Surrogate-model predictions

When the Zr_Al substitutional defect and an extra Cu atom between lattice sites side by side in α-Al2O3 [R-3c] is calculated with surrogate HSE06, the charge-conserving binding energy for Zr_Al(-1) + Cu_i(-1) → Zr_Al–Cu_i(-2) is 1.29 eV.

When substitutional Zr on the Hf site paired with a vanadium interstitial defect in monoclinic HfO₂ is calculated with ML-estimated hybrid DFT (HSE06), the binding energy (positive if they attract) (between neutral defects) is 0.12 eV.

When a N_i interstitial beside beryllium at a silicon site in 4H-SiC is calculated with ML-estimated HSE06, the defect-pair binding energy for Be_Si(0) + N_i(+2) → Be_Si–N_i(+2) is 3.29 eV.